Formula  Space group  Case  Theory  Remark  Result
Bi2AsSe3(01-11)  P-3m1, #164  -  ML-DFT (r2SCAN)  -  work function Φ 4.5 eV
amorphous SiO2/HfO2 with a mixed-oxide dipole layer (75% Mg, 25% Se)  -  -  ML-DFT (r2SCAN)  a learned potential made the glass; this method failed a lab check; the HfO2 is largely crystalline  ΔVT -0.36 V
Sc6CoBi2  P-6, #174  -  ML-DFT (r2SCAN)  -  plasma energy 1.6 eV
V6Hf16As7  Fm-3m, #225  -  ML-DFT (r2SCAN)  without LO-TO splitting  ω_max(Γ) 283 cm^-1
barium fluoride (BaF2)  Fm-3m, #225  S-on-F substitution  ML-r2SCAN with HSE06 band edges  further charges may be stable  donor level (+/0) above Ev 3.6 eV
Ca4IrSb(1 1 0)  C2/c, #15  -  ML-r2SCAN+rVV10  -  work function Φ 2.6 eV
osmium disilicide (OsSi2)  I4/mmm, #139  -  ML-DFT (r2SCAN)  -  estimated energy band gap 0.0 eV
glassy Al–Ta–O–N (32.6 at.% Al, 5.7 at.% Ta, 58.6 at.% O and 3.1 at.% N)  -  -  ML-DFT (r2SCAN)  a learned potential made the glass  formation energy E_f -3.0 eV per atom
CaLaMnTaO6(0 1 0)  Pc, #7  -  ML-DFT (r2SCAN)  -  specific surface energy 1.1 J/m²
RbAgZrS3  P4/mmm  -  ML-r2SCAN+rVV10  -  average electron effective mass 0.7 mₑ
Pb6SnAs7  R-3  -  ML-DFT (r2SCAN)  -  plasma energy 3.3 eV
glassy Ga–Zn–O (30.1 at.% Ga, 12.3 at.% Zn and 57.5 at.% O)  -  -  ML-r2SCAN+rVV10  a learned potential made the glass  mass density (ρ) 5.3 g/cm^3
Gd3FeAuS7  P63  -  ML-DFT (r2SCAN)  -  formation energy -1.5 eV per atom
C49-TiSi2/β-Ga2O3(100) stack  -  -  ML-r2SCAN with HSE06 band edges  this method failed a lab check  barrier height ΦBn 0.2 eV
Fm-3m SrSe(100) on P42/mnm TiO2(100)  -  -  ML-r2SCAN+rVV10 with HSE06 band edges  -  valence band offset Ev(SrSe) − Ev(TiO2) 2.6 eV
LaSc2In3Se6(1 1 -1)  C2/m, #12  -  ML-r2SCAN+rVV10  -  specific surface energy 0.4 J/m²